PtC10N2H8Br2Te2 (#2) / ML-r2SCAN+rVV10 shifted to the HSE06 gap / birefringence at 589 nm: 0.8